Neural-network predictions (not simulated directly).

compound & symmetry & case & functional & remark & result \\
\hline
Ca10FeNi3Po3O23 & P2/m & neutral O vacancy, O-rich & ML-r2SCAN+U & - & defect formation energy 1.37 eV \\
Sr2BSi & No. 225 & - & ML-r2SCAN & - & bulk modulus B 41.1 GPa \\
InHfNaGe2Te3Se8 & No. 43 & T = 300 K & ML-r2SCAN+rVV10 & - & κL (isotopically pure) 0.42 W/m-K \\
K5ReC6N6 & No. 12 & - & ML-r2SCAN+rVV10 & without LO-TO splitting & ω_max(Γ) 2233 1/cm \\
C6H8I4N4Pb & C2/c & - & ML-r2SCAN and r2SCAN+rVV10 & - & high-frequency dielectric constant ε∞ 4.19 \\
Pb(001) on rock salt-type NaCl(110) & - & - & ML-r2SCAN+rVV10 & this method failed a lab check & ideal work of separation (W_sep) 0.26 J m⁻² \\
amorphous Al69Se29Mg2 oxide & - & - & ML-r2SCAN & a learned potential made the glass & formation energy -2.66 eV atom⁻¹ \\
amorphous gallium-yttrium-sulfur (23 at.% Ga, 10 at.% Y and 67 at.% S) & - & - & ML-r2SCAN with HSE06's shift & a learned potential made the glass; this method failed a lab check & estimated Tauc band gap 2.68 eV \\
Zn(0001) on Hf-ended aluminium diboride-type HfB2(0001) & - & - & ML-r2SCAN+rVV10 & this method failed a lab check & ideal work of separation (W_sep) 3.41 J m⁻² \\
Ga3PdCu4Sc4Li3 & No. 160 & - & ML-r2SCAN & - & estimated band gap Eg 0.00 eV \\
Ce2BiC2 & No. 139 & interstitial carbon (C(i)) diffusion, path: the easiest & ML-r2SCAN on a learned potential's paths & - & diffusion barrier 0.78 eV \\
Ta2FeAt12 & P-1 & (011) surface, from the bulk band edges & ML-HSE06 & - & valence band maximum below the vacuum level 5.94 eV \\